Approximate values: calculated results with some random noise added.

If approximate r²SCAN is used for B migration by the interstitial mechanism in Y2O3 (Ia-3, bixbyite, charge +3), the resulting migration barrier in all three dimensions is 2.20 eV.
With approximate r²SCAN, the migration barrier in all three dimensions for chromium interstitial migration in AlAs (F-43m, #216, zinc-blende, charge state +1, unpaired electrons: 5) is 0.87 eV.
The approximate HSE06 result for the migration barrier in all three dimensions of Fe migration by the interstitial mechanism in BN (F-43m, zinc-blende, charge 0, unpaired electrons: 2) is 0.88 eV.
Approximate r²SCAN predicts the migration barrier in all three dimensions for vanadium migration by the vacancy mechanism in Ti (P63/mmc, hcp, on Ti's site, paired with a vacancy of Ti) (remark: The search reached its limit of time before it had tried every likely hop, so a lower path is likelier than usual) to be 0.41 eV.
Result for diffusion of niobium-site gallium via niobium vacancies in Nb (Im-3m, #229, bcc), approximate r²SCAN level, migration barrier in all three dimensions: 0.53 eV.
